These calculated values have been blurred a little, so none is exact

ordered Hf0.5Zr0.5O2 (space group Pc), fluorine-on-oxygen substitution next to an aluminum-on-hafnium substitution, compositionally ordered alloy; approximate DFT-HSE06; (1-/2-) charge transition level above the VBM 5.98 eV